Estimates, from a fitted model

# ML-estimated energy gap [electron-volts]
Ag2ZnI4 [I-4] is 3.39
Ag1.9Cu0.1HgGeSe4 is 0.94
Cl8FeK2Zr is 2.84
Pt3S4Tl2 is 1.42
Cs2IN5Sn2 is 2.41
Br5Ta3 is 1.17
InSb0.71As0.29 is 0.12
K0.99Rb0.01Cl is 8.39